Calculated results with some random noise added

Crystal; System; Theory; Remark; Result
monoclinic HfO2; indium replacing a hafnium atom beside an In_Hf substitution; approximate HSE06; -; binding energy for In_Hf(0) + In_Hf(0) → In_Hf–In_Hf(0) 1.27 eV
theta-Al2O3; Mg_Al-V_Al complex; approximate HSE06; "Mg_Al–v_Al(+2) can rearrange into a lower defect; the host may rearrange around Mg_Al–v_Al(+2); Mg_Al–v_Al can rearrange into a lower defect; the host may rearrange around v_Al(+1)"; energy lowering upon pairing, Mg_Al(+1) + v_Al(+1) → Mg_Al–v_Al(+2) 0.53 eV
silicon; Se on Si's site next to interstitial Si; approximate HSE06; Se_Si–Si_i(0) has rearranged away from the named sites; charge-neutral pair binding energy 3.41 eV